A fitted model's guesses.

Crystal, Method, Remark, Dens. [g/cc]
non-crystalline (PbO)₀.₆₈₄(P₂O₅)₀.₂₀₄(B₂O₃)₀.₁₁₂, ML-r²SCAN+rVV10, a learned potential made the glass, 6.16
non-crystalline Si₀.₈₈Al₀.₁₂O₀.₃₆₈N₁.₀₄₈, ML-r²SCAN+rVV10, a learned potential made the glass, 2.95